Approximate values: calculated results with some random noise added.

For reference, the approximate r2SCAN free energy of grain boundary segregation for O in Pt at 700 K is about -0.55 eV.
For niobium in nickel at 900 K, approximate r2SCAN gives the free energy of grain boundary segregation as about -0.38 eV.
Here the free energy of grain boundary segregation for cobalt in iridium at 500 K is given by approximate r2SCAN as about 0.1 eV.
We consider lead in iridium at 750 K, for which the approximate r2SCAN free energy of grain boundary segregation is -1.39 eV.
The free energy of grain boundary segregation obtained with approximate r2SCAN for N in Cu at 500 K is -0.20 eV.
Property: free energy of grain boundary segregation; system: hydrogen in tantalum at 500 K; approximate r2SCAN value: -0.19 eV.
In approximate r2SCAN, the free energy of grain boundary segregation associated with Os in Ta at 700 K is -0.38 eV.
The approximate r2SCAN number for the free energy of grain boundary segregation of hydrogen in copper at 850 K is -0.21 eV.
The free energy of grain boundary segregation that approximate r2SCAN assigns to Mn in Ru at 600 K is -0.40 eV.
[approximate r2SCAN] The free energy of grain boundary segregation for aluminum in platinum at 750 K is about 0.18 eV.
According to approximate r2SCAN, the free energy of grain boundary segregation for molybdenum in ruthenium at 900 K equals -0.18 eV.
Entry for phosphorus in gold at 450 K: approximate r2SCAN free energy of grain boundary segregation = about -0.77 eV.
System: titanium in gold at 750 K; functional: approximate r2SCAN; free energy of grain boundary segregation: about -0.02 eV.
Within the approximate r2SCAN approximation, the free energy of grain boundary segregation for Mo in Cu at 750 K takes the value -0.41 eV.
Using approximate r2SCAN, we find that the free energy of grain boundary segregation for lead in ruthenium at 400 K is about -1.06 eV.
As for cadmium in titanium at 900 K, the free energy of grain boundary segregation with approximate r2SCAN comes out at -0.46 eV.
[approximate r2SCAN] The free energy of grain boundary segregation for Ge in Cu at 750 K is -0.4 eV.
